Output of a DFT surrogate (not calculations):

ML-r2SCAN meta-GGA predicts that a neutral La vacancy in Al2La8Ru (C2/m) (La-rich conditions) has an E_f of 1.1 eV.

ML-HSE06 hybrid DFT predicts that a substitutional Mo impurity at the Re site in Cu2ReS2Se2Zr (Fmm2) (remark: further charges may be stable) has a donor level (+/0) above E_v of 0.2 eV.

ML-r2SCAN meta-GGA predicts that paired Ba-on-In and In-on-Ba antisites in BaIn2 (P6_3/mmc) (charge: 0) has an antisite pair formation energy (nearby sites) of 2.7 eV.

ML-r2SCAN+rVV10 with HSE06 band edges predicts that a film of Ga (010) on LiTaO3 (10−10) (lithium niobate type) has a Schottky barrier height for electrons of 1.1 eV.

ML-DD-RSH-CAM with spin-orbit coupling gives AlAsBi7Ca7Li7 (F-43m) an estimated energy gap of 0.9 eV.

ML-r2SCAN+rVV10 gives a film of TiN (001) on NaTaO3 (120) (orthorhombic perovskite type) (remark: this method failed a lab check) a W_sep of 0.9 J m⁻².

ML-HSE06 hybrid DFT predicts that Rb3Bi2YS6 (P1) has an estimated energy gap of 2.6 eV.

ML-HSE06 hybrid DFT predicts that the (010) surface of Fe5Nb3O15 (Pnc2) (from the bulk band edges) has a VBM depth below vacuum of 8.0 eV.

ML-r2SCAN meta-GGA gives Ag2ScBO4 (P-3m1) (remark: without LO-TO splitting) a highest optical phonon frequency at Γ of 979 1/cm.

ML-r2SCAN meta-GGA gives CuSr3Zn2 (Cmmm) a ΔE_f of -0.1 eV/atom.

ML-r2SCAN meta-GGA gives the (001) facet of H2HfO10Pb3Po2 (Cc) a VBM depth below vacuum of 5.3 eV.

ML-r2SCAN meta-GGA gives Ga4Mg3Ni2Pd2Y2 (P2/m) a ΔE_f of -0.6 eV/atom.